Estimates from a network trained on simulations for possibly hypothetical materials (not simulated directly).

Compound & Method & Remark & Ideal work of separation [J m-2] \\
\hline
Zn(0001) bonded to VN(001) & ML-r2SCAN+rVV10 & this method failed a lab check & 1.05 \\
Ag(111) on CeO2(111) (fluorite structure) & ML-r2SCAN+rVV10 & this method failed a lab check & 0.88 \\
Cu$_{3}$Au(111) bonded to Zr-terminated SrZrO$_{3}$(010) & ML-r2SCAN+rVV10 & this method failed a lab check & 1.11 \\
Ti(0001) bonded to LiAlO$_{2}$(100) & ML-r2SCAN+rVV10 & this method failed a lab check & 1.39 \\
Ru(0001) bonded to HfSiO$_{4}$(101) & ML-r2SCAN+rVV10 & this method failed a lab check & 1.39 \\
Pt3Sn(111) on CaF2(110) (fluorite structure) & ML-r2SCAN+rVV10 & this method failed a lab check & 0.57 \\
Hf(0001) bonded to brookite-structured TiO$_{2}$(110) & ML-r2SCAN+rVV10 & this method failed a lab check & 2.95 \\
In(101) bonded to VN(110) & ML-r2SCAN+rVV10 & this method failed a lab check & 1.87 \\
Pd(111) bonded to Ta$_{2}$B(101) & ML-r2SCAN+rVV10 & this method failed a lab check & 5.00 \\
Na(110) bonded to La$_{2}$SiO$_{5}$(100) & ML-r2SCAN+rVV10 & this method failed a lab check & 0.65 \\
Cu(111) bonded to BAs(110) & ML-r2SCAN+rVV10 & this method failed a lab check & 2.07 \\
Sr(111) on WSi2(001) (molybdenum disilicide structure) & ML-r2SCAN+rVV10 & this method failed a lab check & 2.27 \\
Ni(111) bonded to CaF$_{2}$(111) & ML-r2SCAN+rVV10 & this method failed a lab check & 0.52 \\
Au(111) bonded to Pd$_{2}$Si(0001) & ML-r2SCAN+rVV10 & this method failed a lab check & 2.43 \\
Bi(0001) bonded to CoSi$_{2}$(110) & ML-r2SCAN+rVV10 & this method failed a lab check & 1.10 \\
Al(111) bonded to NbN(001) & ML-r2SCAN+rVV10 & this method failed a lab check & 1.67 \\
Ga(010) bonded to SnO2-terminated BaSnO$_{3}$(001) & ML-r2SCAN+rVV10 & this method failed a lab check & 1.51 \\
Nb(110) bonded to SnO(001) & ML-r2SCAN+rVV10 & this method failed a lab check & 1.54 \\
AgMg(110) bonded to α-silicon nitride-structured Si$_{3}$N$_{4}$(0001) & ML-r2SCAN+rVV10 & this method failed a lab check & 1.75 \\
Y(0001) on YAlO3(100) (orthorhombic perovskite structure) & ML-r2SCAN+rVV10 & this method failed a lab check & 1.94 \\
CuZn(110) bonded to Al-terminated AlB$_{2}$(10$\bar{1}$4) & ML-r2SCAN+rVV10 & this method failed a lab check & 2.36 \\
Zr(0001) bonded to YTaO$_{4}$($\bar{1}$11) & ML-r2SCAN+rVV10 & this method failed a lab check & 2.10 \\
CuZn(110) bonded to AlN(11$\bar{2}$0) & ML-r2SCAN+rVV10 & this method failed a lab check & 1.60 \\
Cr(110) bonded to TaC(001) & ML-r2SCAN+rVV10 & this method failed a lab check & 3.22 \\
Ba(110) bonded to bixbyite-structured In$_{2}$O$_{3}$(110) & ML-r2SCAN+rVV10 & this method failed a lab check & 2.28 \\
Na(110) bonded to Nb$_{2}$O$_{5}$(111) & ML-r2SCAN+rVV10 & this method failed a lab check & 1.24 \\
Os(0001) bonded to MgF$_{2}$(110) & ML-r2SCAN+rVV10 & this method failed a lab check & 0.64 \\
W(110) bonded to Li$_{3}$PO$_{4}$(010) & ML-r2SCAN+rVV10 & this method failed a lab check & 0.74 \\
Zn(0001) bonded to Ta$_{2}$O$_{5}$(100) & ML-r2SCAN+rVV10 & this method failed a lab check & 0.50 \\
Cu(111) on VB(111) (CrB structure) & ML-r2SCAN+rVV10 & this method failed a lab check & 3.76 \\
Na(110) bonded to NbC(001) & ML-r2SCAN+rVV10 & this method failed a lab check & 0.93 \\
Rh(001) bonded to MgF$_{2}$(100) & ML-r2SCAN+rVV10 & this method failed a lab check & 0.51 \\